Rough figures, taken from calculations and perturbed at random

{"compound": "beryllium monoxide", "space_group": "P63mc", "system": "diffusion of the Sc(Be)-V(Be) complex, wurtzite, -1 charge state", "method": "approximate r2SCAN meta-GGA", "migration barrier (within the (0 0 1) plane) [eV]": 2.62}
{"compound": "aluminum(III) oxide", "space_group": "C2/m", "system": "diffusion of the F(O)-V(O) complex, θ-phase, +3 charge state", "method": "approximate r2SCAN meta-GGA", "remark": "The guest and the vacancy have formal charges of one sign, so they may repel, and be kept together only by the definition", "migration barrier (along [0 1 0]) [eV]": 2.06}